Machine-learning estimates, not calculations

ML-estimated r2SCAN+rVV10 run on hexagonal Dy (0001)/wurtzite-derived Mg2PN3 (100) (remark: this method failed a lab check: work of separation) finished: work of separation = 1.78 J/m²
ML-estimated r2SCAN+rVV10 run on fcc Ag (110)/hexagonal MnTe (10-10) (remark: this method failed a lab check: work of separation) finished: work of separation = 0.92 J/m²
ML-estimated r2SCAN+rVV10 run on Pm-3m NdHg(110) on Pm-3m VTc(111) finished: work of separation = 3.15 J/m²
ML-estimated r2SCAN+rVV10 run on cubic ThN (110)/kesterite Cu2ZnSnS4 (100) (remark: this method failed a lab check: work of separation) finished: work of separation = 2.07 J/m²
ML-estimated r2SCAN+rVV10 run on tetragonal TaTe4 (110)/monoclinic TiS3 (10-1) (remark: this method failed a lab check: work of separation) finished: work of separation = 0.27 J/m²
ML-estimated r2SCAN+rVV10 run on cubic ScPd3 (110)/tetragonal CaO2 (001) (remark: this method failed a lab check: work of separation) finished: work of separation = 4.17 J/m²
ML-estimated r2SCAN+rVV10 run on hexagonal ZrB2 (11-20)/cubic ScB12 (110) finished: work of separation = 4.47 J/m²
ML-estimated r2SCAN+rVV10 run on CsCl-type YbIn (110)/cubic VH2 (111) finished: work of separation = 1.88 J/m²